ML-r2SCAN meta-GGA gives amorphous Nb83Ti17 oxide (remark: a learned potential made the glass) a static relative permittivity of 25.6.
ML-r2SCAN meta-GGA predicts that amorphous (Bi₂O₃)₀.₅₃₈(TiO₂)₀.₄₆₂ (remark: a learned potential made the glass) has a static relative permittivity of 28.8.
ML-r2SCAN meta-GGA gives amorphous Ta61Si27Co12 oxynitride with 5% N (remark: a learned potential made the glass) a static relative permittivity of 12.9.
ML-r2SCAN meta-GGA gives amorphous (HfO₂)₀.₈₁₇(Sc₂O₃)₀.₁₈₃ (remark: a learned potential made the glass) a static relative permittivity of 19.7.
ML-r2SCAN meta-GGA predicts that amorphous Te49Ti37Y14 oxide (remark: a learned potential made the glass) has a static relative permittivity of 22.2.
ML-r2SCAN meta-GGA gives amorphous Ge₂₀Si₆₅Te₁₅ (at.%) (remark: a learned potential made the glass) a static relative permittivity of 16.5.
ML-r2SCAN meta-GGA predicts that amorphous Si52C48 oxynitride with 27% N (remark: a learned potential made the glass) has a static relative permittivity of 5.07.
ML-r2SCAN meta-GGA gives amorphous SiO₂–CaO–B₂O₃ (88.1 mol% SiO₂, 8.3 mol% CaO, 3.6 mol% B₂O₃) (remark: a learned potential made the glass) a static relative permittivity of 4.49.
ML-r2SCAN meta-GGA gives amorphous Cu79Al21 oxide (remark: a learned potential made the glass) a static relative permittivity of 12.1.
ML-r2SCAN meta-GGA gives amorphous Ta68Sr19Mg13 oxide (remark: a learned potential made the glass) a static relative permittivity of 16.5.
ML-r2SCAN meta-GGA gives amorphous Si₀.₅₅Al₀.₄₅O₁.₆₂N₀.₁ (remark: a learned potential made the glass) a static relative permittivity of 5.79.
ML-r2SCAN meta-GGA gives amorphous HfO₂–GeO₂ (65 mol% HfO₂, 35 mol% GeO₂) (remark: a learned potential made the glass) a static relative permittivity of 14.3.